# Output of a DFT surrogate (not calculations)

Within ML-r2SCAN, MgNiIr2 [P4/mmm] is found to have a reflectivity at 550 nm of 68.7 %.
Within ML-r²SCAN+U and HSE06, AlVO3 [R-3] is found to have an absolute infrared intensity of the most intense band of 1615 km/mol.